Machine-learning estimates, not calculations

| Compound | Functional | Remark | Result |
|---|---|---|---|
| orthorhombic platinum monogermanide (001)/trigonal silver subfluoride (101̄0) junction | ML-r²SCAN+rVV10 | - | ideal work of separation (W_sep) 1.83 J/m² |
| ruthenium aluminide (110)/dinickel boride (101) (CuAl2 type) | ML-r²SCAN+rVV10 | this method has passed no lab check, and failed one on pairs that react | separation work 4.42 J/m² |
| CaCu5-type YCo₅(0001)/AlB2-type ThNi₂(0001) junction | ML-r²SCAN+rVV10 | - | ideal work of separation (W_sep) 4.06 J/m² |
| hexagonal tantalum disilicide (0001)/cubic iron rhodium (111) junction | ML-r²SCAN+rVV10 | - | ideal work of separation (W_sep) 3.96 J/m² |
| hafnium(0001)/divanadium carbide (111) (ζ-Fe2N type) | ML-r²SCAN+rVV10 | this method has passed no lab check, and failed one on pairs that react | separation work 4.23 J/m² |
| cerium(111)/PtCoO₂(011̄2) (delafossite type) | ML-r²SCAN+rVV10 | this method has passed no lab check, and failed one on pairs that react | separation work 3.58 J/m² |
| A15 trichromium silicide (100)/hexagonal boron nitride (0001) junction | ML-r²SCAN+rVV10 | this method failed a lab check: work of separation | ideal work of separation (W_sep) 0.6 J/m² |
| hexagonal cobalt(0001)/CsCl-type NdZn(111) junction | ML-r²SCAN+rVV10 | - | ideal work of separation (W_sep) 3.07 J/m² |
| B20 PdGa(100)/tetragonal diiron boride (001) junction | ML-r²SCAN+rVV10 | - | ideal work of separation (W_sep) 3.33 J/m² |
| P63/m Ba4Ta2O9(0001) on Pnnm RuP2(010) | ML-r²SCAN+rVV10 | - | ideal work of separation (W_sep) 0.5 J/m² |
| δ-NbN(100)/rhombohedral PdCoO₂(0001) junction | ML-r²SCAN+rVV10 | - | ideal work of separation (W_sep) 3.58 J/m² |
| cubic iron(110)/hexagonal Nb₃Se₄(101̄0) junction | ML-r²SCAN+rVV10 | - | ideal work of separation (W_sep) 1.99 J/m² |
| hexagonal Ti₂InN(0001)/tetragonal dinickel boride (101) junction | ML-r²SCAN+rVV10 | - | ideal work of separation (W_sep) 5.18 J/m² |
| bcc vanadium(110)/tetragonal rubidium tetrafluoroaluminate (100) junction | ML-r²SCAN+rVV10 | this method failed a lab check: work of separation | ideal work of separation (W_sep) 0.57 J/m² |
| tetragonal thorium oxyselenide (001)/cubic titanium nickel tin (100) junction | ML-r²SCAN+rVV10 | - | ideal work of separation (W_sep) 1.85 J/m² |
| P63/mcm Hf5Si3(10-10) on Pm-3m TlCl(110) | ML-r²SCAN+rVV10 | this method failed a lab check: work of separation | ideal work of separation (W_sep) 1.65 J/m² |
| cubic TiRu(110)/hexagonal palladium monotelluride (0001) junction | ML-r²SCAN+rVV10 | - | ideal work of separation (W_sep) 3.26 J/m² |
| trigonal SrMg₂As₂(0001)/cubic copper(I) iodide (111)B junction | ML-r²SCAN+rVV10 | - | ideal work of separation (W_sep) 0.8 J/m² |
| tetragonal Ir₃Si(101)/hexagonal niobium gallium carbide (0001) junction | ML-r²SCAN+rVV10 | - | ideal work of separation (W_sep) 6.28 J/m² |
| Im-3m Na(110) on P42/mnm CoGa3(111) | ML-r²SCAN+rVV10 | - | ideal work of separation (W_sep) 1.24 J/m² |
| monoclinic CuAl(101̄)/WC-type zirconium monotelluride (101̄0) junction | ML-r²SCAN+rVV10 | - | ideal work of separation (W_sep) 0.94 J/m² |
| titanium disilicide (001) [Cmcm]/tetragonal silver gallium selenide (110) junction | ML-r²SCAN+rVV10 | this method failed a lab check: work of separation | ideal work of separation (W_sep) 1.11 J/m² |
| hexagonal Pt₂Ge(101̄0)/fcc cobalt(111) junction | ML-r²SCAN+rVV10 | - | ideal work of separation (W_sep) 3.64 J/m² |
| cubic dysprosium dihydride (110)/cubic Mo₃Ge(100) junction | ML-r²SCAN+rVV10 | - | ideal work of separation (W_sep) 2.64 J/m² |